Learned estimates of DFT results for possibly hypothetical materials

At the ML-r²SCAN+rVV10 level, amorphous indium-germanium-arsenic (49 at.% In, 28 at.% Ge and 23 at.% As) (remark: a learned potential made the glass) shows a modulus of elasticity of 50.9 GPa.

At the ML-r²SCAN+rVV10 level, amorphous Hf-Mg-O (cation ratio Hf:Mg = 66:34) (remark: a learned potential made the glass) shows a modulus of elasticity of 145 GPa.

At the ML-DFT (r2SCAN) level, amorphous Co83B13Nb1Hf3 (remark: a learned potential made the glass; the modulus is about 15% above a fully relaxed glass's) shows a modulus of elasticity of 165 GPa.

At the ML-r²SCAN+rVV10 level, amorphous Ga-Si-Mg-O (cation ratio Ga:Si:Mg = 46:34:20) (remark: a learned potential made the glass) shows a modulus of elasticity of 92 GPa.

At the ML-r²SCAN+rVV10 level, amorphous Hf-P-La-O (cation ratio Hf:P:La = 51:41:8) (remark: a learned potential made the glass) shows a modulus of elasticity of 83 GPa.

At the ML-DFT (r2SCAN) level, amorphous cobalt-zirconium-tantalum-copper (56 at.% Co, 21 at.% Zr, 14 at.% Ta and 9 at.% Cu) (remark: a learned potential made the glass; the modulus is about 15% above a fully relaxed glass's) shows a modulus of elasticity of 123 GPa.

According to ML-r²SCAN+rVV10, amorphous Si31.1Al6.4O43.7N18.7 (remark: a learned potential made the glass) has a modulus of elasticity of 127 GPa.

At the ML-r²SCAN+rVV10 level, amorphous W-Al-Zn-O (cation ratio W:Al:Zn = 55:26:19) (remark: a learned potential made the glass) shows a modulus of elasticity of 49.8 GPa.